Rough figures, taken from calculations and perturbed at random

## wurtzite AlN (P63mc), Si on Al's site next to a vacancy of Al
approximate HSE results
(+2/+1) thermodynamic transition level below the conduction band edge: 5.35 eV

## zinc-blende GaP, magnesium replacing gallium neighboring zinc replacing gallium (Mg(Ga)–Zn(Ga))
approximate HSE results
(-1/-2) thermodynamic transition level above the valence band edge: 0.07 eV

## CdTe (F-43m), arsenic hopping between interstitial positions, zinc-blende, 1- charge state
approximate r²SCAN results
three-dimensional migration energy: 0.54 eV

## zinc-blende SiC, carbon–silicon divacancy (V(C)–V(Si))
approximate HSE results
(+1/0) thermodynamic transition level below the conduction band edge: 1.75 eV